Formula & Symmetry & Theory & in-plane (ab) electron effective mass [m_0] \\
\hline
MgYPS & R3m, rhombohedral & ML-DFT-r2SCAN & 0.36 \\
HoHPo & R3m, rhombohedral & ML-r²SCAN+rVV10 & 0.50 \\
CaTiTeO6 & P-31c, trigonal & ML-DFT-r2SCAN & 0.97 \\
Sr3MgTa2O9 & P-3m1 & ML-r²SCAN+U & 0.77 \\
CdNi7Ge8As16O48 & R3, rhombohedral & ML-r²SCAN+U & 2.43 \\
Cs10Mn2Pb3O15 & R3, rhombohedral & ML-DFT-r2SCAN & 13.3 \\
Rb2LiAlH6 & P-3m1, trigonal & ML-DFT-r2SCAN & 0.42 \\
SrAs2TeS8 & R-3, rhombohedral & ML-DFT-r2SCAN & 0.63 \\
Li3VS4 & P-421c & ML-DFT-r2SCAN & 2.9 \\
CeAuAsO & P4/nmm, tetragonal & ML-r²SCAN+U & 7.5 \\
CaHf(PO4)2 & P-3, trigonal & ML-DFT-r2SCAN & 1.69 \\
FrNpF6 & R-3, rhombohedral & ML-DFT-r2SCAN & 40 \\
Rb3Na3MgBr8 & R-3m, rhombohedral & ML-r²SCAN+rVV10 & 0.39 \\
Zn3ScAlSe6 & R3m, rhombohedral & ML-DFT-r2SCAN & 0.50 \\
ScAgOSe & P4/nmm & ML-DFT-r2SCAN & 0.50 \\
Lu2SrO4 & I4/mmm, tetragonal & ML-DFT-r2SCAN & 0.48 \\
Cs2Ti2SnI2Br8 & I4mm, tetragonal & ML-r²SCAN+U+rVV10 & 4.2 \\
ordered In0.4Al0.6As & I-4m2, tetragonal & ML-DFT-r2SCAN & 0.117 \\
K6OCl4 & R-3c, rhombohedral & ML-r²SCAN+rVV10 & 0.51 \\
BaZrF6 & R-3m, rhombohedral & ML-r²SCAN+U & 7.6 \\
NaAg2GaF6 & R3, rhombohedral & ML-r²SCAN+rVV10 & 0.52 \\
MgMoAs2 & P63/mmc & ML-DFT-r2SCAN & 0.48 \\
Na2CeTi6AgHg3Br24 & P3 & ML-r²SCAN+U+rVV10 & 24.0 \\
Fr2CaBeBi2 & P-4m2 & ML-r²SCAN+rVV10 & 0.148 \\
Mn3PtO8 & R-3m, rhombohedral & ML-r²SCAN+U+rVV10 & 1.16 \\
Bi2NiO4 & P42/ncm & ML-r²SCAN+U & 0.60 \\
HoPoI & P63mc, hexagonal & ML-r²SCAN+rVV10 & 0.43 \\
CaNi2Ta2O8 & I41cd & ML-r²SCAN+U & 1.20 \\
BaNb2O3(PO4)2 & R-3m, rhombohedral & ML-DFT-r2SCAN & 0.79 \\
Na4MgI4 & I4/m, tetragonal & ML-r²SCAN+rVV10 & 0.40 \\
ordered InSn0.5Ge3.5Te2 & R3, rhombohedral & ML-r²SCAN+rVV10 & 0.172 \\
Ba5La8Zn4O21 & I4/m, tetragonal & ML-DFT-r2SCAN & 4.0 \\